Values estimated by a neural network for materials that may not exist (not calculations).

We ran ML-RPBE on the TiPt6Sn(221) surface (space group P4/mmm, #123) and found that its H adsorption energy (RPBE) is -0.49 eV.

When the CuPt6(001) surface (space group P4/nbm, #125) is calculated with an ML model of the study of adsorption in HSE06 (starting from r²SCAN's structures), the HSE06 adsorption energy of NH3 is -1.09 eV.

We ran ML-DFT (r2SCAN) on the Au2RuO5(112) surface (space group Pmmm, #47) and found that its meta-GGA (r2SCAN) adsorption energy for *H is -1.35 eV.

We ran ML-RPBE on the (101) surface of BaHf10Ga26O5 (space group I4/mmm) and found that its OH adsorption energy using the revised PBE functional of Hammer, Hansen and Nørskov is -1.08 eV.